Estimates from a network trained on simulations for known or invented materials

Calculations on Ac4TlCd2Rh (P-3m1, #164) with ML-DFT-r2SCAN yield an E_f of -0.4 eV atom⁻¹.